Estimated by a model fitted to DFT

* Ni(100) (Fm3̄m)/Bi₂Ir₂O₇(100) (Fd3̄m) stack: ML-estimated r2SCAN+rVV10 work of separation 2.02 J/m2
* Cr₃Si(111) (Pm3̄n)/MoSe₂(0001) (P6₃/mmc) stack: ML-estimated r2SCAN+rVV10 (remark: this method failed a lab check: work of separation) work of separation 1.39 J/m2
* P63/mmc Zn(10-10) on Pm-3m NbRh3(111): ML-estimated r2SCAN+rVV10 work of separation 4.08 J/m2
* YbHg(111) (Pm3̄m)/W(110) (Im3̄m) stack: ML-estimated r2SCAN+rVV10 work of separation 2.6 J/m2
* Nb₃Se₄(112̄0) (P6₃/m)/LuPd(100) (Pm3̄m) stack: ML-estimated r2SCAN+rVV10 work of separation 1.97 J/m2
* MoN(101̄1) (P6₃mc)/Ga(001) (Cmce) stack: ML-estimated r2SCAN+rVV10 work of separation 2.03 J/m2
* Hf(0001)/CrB-type NbB(010) interface: ML-estimated r2SCAN+rVV10 (remark: this method has passed no lab check, and failed one on pairs that react) work of separation 4.27 J/m2
* Pm-3m RuAl(100) on Fd-3m LaRh2(110): ML-estimated r2SCAN+rVV10 work of separation 4.29 J/m2
* CuAu(101)/delafossite-type PtCoO₂(011̄2) interface: ML-estimated r2SCAN+rVV10 (remark: this method has passed no lab check, and failed one on pairs that react) work of separation 1.91 J/m2
* CrB₄(101) (Pnnm)/FeNi(001) (P4/mmm) stack: ML-estimated r2SCAN+rVV10 work of separation 4.49 J/m2
* CuBr(110) (F4̄3m)/P(010) (Cmce) stack: ML-estimated r2SCAN+rVV10 work of separation 0.49 J/m2
* AgCoO₂(0001) (P6₃/mmc)/KI(110) (Fm3̄m) stack: ML-estimated r2SCAN+rVV10 work of separation 0.78 J/m2
* I4/mmm Y2BiO2(001) on R-3m Ba3Nb2O8(01-12): ML-estimated r2SCAN+rVV10 (remark: this method failed a lab check: work of separation) work of separation 1.08 J/m2
* Sr₃Ti₂O₇(001) (I4/mmm)/AgScO₂(0001) (R3̄m) stack: ML-estimated r2SCAN+rVV10 work of separation 1.11 J/m2
* CrB₄(101) (Pnnm)/ZnAs₂(100) (P2₁/c) stack: ML-estimated r2SCAN+rVV10 (remark: this method failed a lab check: work of separation) work of separation 1.38 J/m2
* Pm-3m HfRu(110) on P63/mmc GaSe(0001): ML-estimated r2SCAN+rVV10 (remark: this method failed a lab check: work of separation) work of separation 1.11 J/m2